## Al$_{0.0625}$In$_{0.9375}$Sb/MgTe heterostructure, coherently strained to (110)-oriented InSb
ML-HSE06+SOC results
remark: this method failed a lab check
conduction band offset ΔE$_{c}$ (positive if lower in the first layer): 1.3 eV

## a-Se$_{0.58}$Ag$_{0.23}$Ni$_{0.1}$Sb$_{0.09}$
ML-r2SCAN with HSE06's shift results
remark: a learned potential made the glass; this method failed a lab check
predicted Tauc bandgap E$_{g}$: 1.0 eV

## monoclinic CuAuSe$_{3}$ (C2/c)
ML-r²SCAN results
K$_{0}$: 24 GPa

## TiZr5Co5 (C2/m), (20-1) surface
ML-r²SCAN results
E$_{surf}$: 1.9 J m-2

## monolayer ZrS2 on Td-MoTe2
ML-r2SCAN+rVV10 with HSE06 band edges results
remark: this method failed a lab check
E$_{c}$ − E$_{F}$ at the interface: 0.3 eV

## monoclinic Cs$_{5}$SnP$_{3}$(10$\bar{1}$) surface (C2/m), from the bulk band edges
ML-HSE06 results
ionization potential: 2.0 eV

## tetragonal Rb$_{2}$GeI$_{2}$Cl$_{2}$ (I4/mmm)
ML-r2SCAN+rVV10 results
predicted energy gap: 1.7 eV

## hexagonal LaPt$_{5}$(11$\bar{2}$2) surface (P6/mmm)
ML-r²SCAN results
E$_{surf}$: 1.7 J m-2

## Ru(10$\bar{1}$0) contact to ML PdSe$_{2}$
ML-r2SCAN+rVV10 with HSE06 band edges results
remark: this method failed a lab check
E$_{c}$ − E$_{F}$ at the interface: 1.2 eV

## Ti$_{0.81}$Mo$_{0.19}$ metallic glass
ML-r²SCAN results
remark: a learned potential made the glass; the modulus is about 15% above a fully relaxed glass's
modulus of elasticity in tension: 92 GPa

## monoclinic As$_{2}$TeS$_{2}$ (C2/m)
ML-r2SCAN+rVV10 results
m$_{h}$*: 0.7 m0

## film of Zr$_{3}$Nb on ZrO$_{2}$
ML-r²SCAN results
remark: a learned potential made the glass; this method failed a lab check
effective metal work function: 3.7 eV

## orthorhombic AgAlCl$_{4}$ (Pna2$_{1}$), at 300 K
ML-r2SCAN+rVV10 results
lattice thermal conductivity κ$_{pure}$ of isotopically pure material: 0.3 W m⁻¹ K⁻¹

## tetragonal Y$_{4}$SnGe$_{2}$ (I$\bar{4}$2d)
ML-r²SCAN results
shear modulus G: 41 GPa

## film of Cu$_{3}$Pd on ZrO$_{2}$
ML-r²SCAN results
remark: a learned potential made the glass; this method failed a lab check
effective metal work function: 4.3 eV

## monoclinic CrW(PO$_{4}$)$_{2}$ (P2$_{1}$/m)
ML-r2SCAN+U results
K$_{0}$: 53 GPa

## MgV2O6 (P-1), at 300 K
ML-r2SCAN+U results
lattice thermal conductivity κ$_{pure}$ of isotopically pure material: 5 W m⁻¹ K⁻¹

## trigonal ZrAlNO$_{6}$ (P31c)
ML-r²SCAN results
electronic dielectric permittivity ε$_{el}$ (r2SCAN meta-GGA): 3.5

## Zr4Ta3Mo3 (P3m1)
ML-r²SCAN results
intrinsic resistivity at 300 K: 66 micro-ohm cm

## lithium cerium bismuth sulfide (Li3CeBi2S6) (C2/m, #12), neutral cerium-site vacancy (V_Ce), μ_Ce at the Ce-rich limit
ML-r2SCAN+rVV10 results
E$_{f}$: 5.5 eV

## Zn$_{0.875}$Hg$_{0.125}$Se/CdSe heterostructure, coherently strained to (110)-oriented In$_{0.125}$Ga$_{0.875}$P
ML-HSE06+SOC results
remark: this method failed a lab check
conduction band offset ΔE$_{c}$ (positive if lower in the first layer): -0.7 eV

## orthorhombic Rb$_{2}$ReO$_{3}$Cl$_{3}$(001) surface (Pnma), from the bulk band edges
ML-r2SCAN+rVV10 results
ionization potential: 6.6 eV

## orthorhombic P (Cmce), dilute W impurity
ML-r2SCAN+rVV10 results
solution energy relative to the elemental solute: 1.5 eV

## tetragonal PdRh$_{4}$ (I4/m), Rh vacancy diffusion, path: the easiest
ML-r2SCAN on a learned potential's paths results
migration energy barrier: 1.6 eV